{"compound": "Ta2Ni3Al", "space_group": "P63/mmc", "method": "ML-DFT (r2SCAN)", "plasma frequency [eV]": 3.08}
{"compound": "amorphous In47C24Zn19Al10 oxide", "method": "ML-DFT (r2SCAN)", "remark": "a learned potential made the glass", "static dielectric constant": 12.6}
{"compound": "a-SiO2/(Ga,Ca)O_x/a-HfO2 (Ga:Ca = 50:50 in the interlayer)", "method": "ML-DFT (r2SCAN)", "remark": "a learned potential made the glass; this method failed a lab check; the HfO2 is largely crystalline", "threshold shift [V]": -0.451}
{"compound": "Nb12N13", "space_group": "C2/m", "method": "ML-DFT (r2SCAN)", "phonon-limited resistivity at 300 K [μΩ cm]": 100}
{"compound": "InGa7Sb8", "space_group": "#216", "system": "paired Ga-on-In and In-on-Ga antisites, charge: 0", "method": "ML-r²SCAN+rVV10", "energy to exchange two nearby atoms [eV]": -0.18}
{"compound": "YIn in contact with Ge(001)", "method": "ML-r²SCAN with HSE06 band edges", "remark": "this method failed a lab check", "electron barrier [eV]": 0.29}
{"compound": "lutetium tritelluride (LuTe3)", "space_group": "#63", "method": "ML-r²SCAN+rVV10", "plasma frequency [eV]": 6.19}
{"compound": "Hg5Se2S3F5", "space_group": "#2", "method": "ML-DFT (r2SCAN)", "shear modulus [GPa]": 8.9}
{"compound": "BaSeSiS4", "space_group": "P21/m", "method": "ML-r²SCAN+rVV10", "mean electron mass [m_e]": 0.81}
{"compound": "V4RhIr2 (10-11)", "space_group": "#166", "method": "ML-DFT (r2SCAN)", "work function [eV]": 4.09}
{"compound": "Ni4Al3Si (0001)", "space_group": "#166", "method": "ML-DFT (r2SCAN)", "surface energy [J/m2]": 1.75}
{"compound": "ZnInSbTe", "space_group": "#160", "system": "Te_Sb", "method": "ML-r²SCAN+rVV10 with HSE06 band edges", "remark": "further charges may be stable", "transition level above valence band (+1/0) [eV]": 1.00}
{"compound": "Lu3InSe6 (110)", "space_group": "#36", "method": "ML-r²SCAN+rVV10", "ionization energy [eV]": 5.78}
{"compound": "Cu3Ti on amorphous HfO2", "method": "ML-DFT (r2SCAN)", "remark": "a learned potential made the glass; this method failed a lab check", "effective work function [eV]": 3.82}
{"compound": "ZrSiS–single-layer WSe2 interface", "method": "ML-r²SCAN+rVV10 with HSE06 band edges", "remark": "this method failed a lab check", "electron barrier [eV]": 1.35}
{"compound": "Pnma SnSe(100) on Pmmn Cu3Al(001), fit 2", "method": "ML-r²SCAN+rVV10", "remark": "this method failed a lab check", "work of separation [J/m²]": 0.95}
{"compound": "Ca7In12Pd4Rh", "space_group": "#25", "method": "ML-DFT (r2SCAN)", "plasma frequency [eV]": 3.62}
{"compound": "MgFe3Ni3P4", "space_group": "#187", "method": "ML-r²SCAN, quasi-harmonic to first order", "mean linear thermal expansion at 300 K by r2SCAN [10⁻⁶/K]": 12.6}
{"compound": "Mo–Ti–Si amorphous alloy (78 at.% Mo, 12 at.% Ti and 10 at.% Si)", "method": "ML-DFT (r2SCAN)", "remark": "a learned potential made the glass; the modulus is about 15% above a fully relaxed glass's", "Young's modulus [GPa]": 168}
{"compound": "Nb2AlC on Si(111), with segregated Al", "method": "ML-DFT (r2SCAN)", "interface energy [J/m²]": 0.40}
{"compound": "Au8InAl2", "space_group": "#12", "method": "ML-r²SCAN, from the Fermi surface", "mean plasma frequency [eV]": 6.24}
{"compound": "FrNd3Cr5As3Se3S8", "space_group": "#2", "method": "ML-DFT (r2SCAN)", "remark": "without LO-TO splitting", "top optical phonon [cm-1]": 357}
{"compound": "amorphous tellurium lead oxide (Pb/(Te+Pb) = 0.15)", "method": "ML-r²SCAN+rVV10", "remark": "a learned potential made the glass", "formation energy [eV/atom]": -1.12}
{"compound": "Ti6C4As", "space_group": "#63", "method": "ML-DFT (r2SCAN)", "mean linear thermal expansion at 300 K [ppm/K]": 6.6}
{"compound": "NaZnF4", "space_group": "P21/c", "system": "at 300 K", "method": "ML-r²SCAN+U", "isotopically pure lattice thermal conductivity [W/(m K)]": 1.91}
{"compound": "interface of InP0.1875As0.8125 with Ga0.625Al0.375Sb, (110) orientation, at the in-plane lattice constant of GaSb", "method": "ML-HSE06 + spin-orbit coupling", "remark": "this method failed a lab check", "hole barrier from the first layer into the second [eV]": -0.51}
{"compound": "Y3MgN2", "space_group": "#194", "method": "ML-DFT (PBEsol)", "phonon-limited resistivity at 300 K [μΩ cm]": 44.6}
{"compound": "Rb3YTe9Rh2Pb3", "space_group": "C2/m", "method": "ML-r²SCAN+rVV10", "energy of formation [eV/atom]": -0.81}
{"compound": "P63mc InN(11-20) on P3221 SiO2(01-11), fit 3", "method": "ML-r²SCAN+rVV10 with HSE06 band edges", "valence offset (film less substrate) [eV]": 2.59}
{"compound": "C6H3B3F9Rb3 (010)", "space_group": "#2", "system": "from the bulk band edges", "method": "ML-r²SCAN+rVV10", "ionization energy [eV]": 6.31}
{"compound": "Cu2Ru2O (102)", "space_group": "#132", "method": "ML-DFT (r2SCAN)", "surface energy [J/m2]": 1.55}
{"compound": "Ca2Zn3Si", "space_group": "#25", "method": "ML-DFT (r2SCAN)", "bulk modulus [GPa]": 54}